compound, theory, Gibbs free energy of grain boundary segregation [eV]
rhodium in copper at 900 K, ML-r2SCAN, -0.13
carbon in molybdenum at 600 K, ML-r2SCAN, -2.26
Tl in hcp Co at 800 K, ML-r2SCAN, -0.81
hydrogen in titanium at 550 K, ML-r2SCAN, 0.01
Zr in Al at 700 K, ML-r2SCAN, -0.43
iridium in titanium at 600 K, ML-r2SCAN, -0.53
V in Pt at 650 K, ML-r2SCAN, 0.01
C in Mo at 750 K, ML-r2SCAN, -2.23
Ti in Ir at 550 K, ML-r2SCAN, -0.21
S in Ni at 800 K, ML-r2SCAN, -1.20
titanium in copper at 400 K, ML-r2SCAN, -0.48
silicon in palladium at 800 K, ML-r2SCAN, -0.92